Machine-learning estimates, not calculations

compound  functional  separation work [J m-2]
PbFCl-type BaHBr(001) on a cubic ZrO$_2$(111) substrate  ML-r2SCAN+rVV10  0.31